# Neural-network predictions for known or invented materials (not simulated directly)

ML-r2SCAN meta-GGA run on Lu5GeS4 (space group I4/m) (remark: without LO-TO splitting) finished: top zone-centre optical mode = 291 cm^-1